tetragonal Ta$_{5}$TeS$_{9}$ (P4/nmm) was studied in ML-r2SCAN, where its estimated band-gap energy equals 0.00 eV.